Machine-learning estimates:

hexagonal LuMn₂Fe (P6₂22, No. 180) / ML-r2SCAN / plasma frequency 1.71 eV
hexagonal Nb₅Ge₃B (P6₃/mcm, No. 193) / ML-r2SCAN / plasma frequency 3.37 eV